CuAu-I-type MnPt(101) deposited on Ba2AsI(0001) [R-3m] by ML-r2SCAN+rVV10 with HSE06 band edges (remark: this method failed a lab check) -> electron barrier 1.16 eV
Fm-3m NbN(100) on R-3m KNdTe2(0001), fit 2 by ML-r2SCAN+rVV10 with HSE06 band edges (remark: this method failed a lab check; 4f levels left out) -> electron barrier 1.48 eV
Pa-3 PdAs2(100) on R-3m B6O(01-12) by ML-r2SCAN+rVV10 with HSE06 band edges (remark: this method failed a lab check) -> electron barrier 1.39 eV
B32 LiGa(110) deposited on rhombohedral LaAlO3(0001) by ML-r2SCAN+rVV10 with HSE06 band edges (remark: this method failed a lab check) -> electron barrier 1.02 eV
cubic ZrC(100) deposited on trigonal Se(10-10) by ML-r2SCAN+rVV10 with HSE06 band edges (remark: this method failed a lab check) -> electron barrier 1.06 eV
P63/mmc Co(0001) on P63/m Sr3GaN3(0001) by ML-r2SCAN+rVV10 with HSE06 band edges (remark: this method failed a lab check) -> electron barrier -0.46 eV
orthorhombic Ni2Si(001) deposited on cubic SrZrO3(110) by ML-r2SCAN+rVV10 with HSE06 band edges (remark: this method failed a lab check) -> electron barrier 1.16 eV
P6/mmm TiB2(0001) on R-3m Sb2Te3(0001), fit 2 by ML-r2SCAN+rVV10 with HSE06 band edges (remark: this method failed a lab check) -> electron barrier -0.27 eV
P-Ti3AlC(100) deposited on tetragonal YPO4(100), lattice match 2 by ML-r2SCAN+rVV10 with HSE06 band edges (remark: this method failed a lab check) -> electron barrier 2.70 eV
tetragonal NbAs(001) deposited on cubic RuS2(100) by ML-r2SCAN+rVV10 with HSE06 band edges (remark: this method failed a lab check) -> electron barrier 0.19 eV
hexagonal PtSn(10-11) deposited on rhombohedral TlBiS2(10-14) by ML-r2SCAN+rVV10 with HSE06 band edges (remark: this method failed a lab check) -> electron barrier -0.22 eV
face-centered cubic Al(100) deposited on tetragonal BaSe3(001), lattice match 2 by ML-r2SCAN+rVV10 with HSE06 band edges (remark: this method failed a lab check) -> electron barrier 0.61 eV